A fitted model's guesses for known or invented materials:

Compound & Space group & Theory & Remark & Result \\
\hline
amorphous ZrO₂–largely disordered Pd₃Au interface & - & ML-r2SCAN meta-GGA & a learned potential made the glass; this method failed a lab check & gate electrode EWF 5.05 eV \\
orthorhombic CdAlSbTe & Pca2₁ & ML-r2SCAN meta-GGA & - & electronic contribution to the dielectric constant from r2SCAN 8.8 \\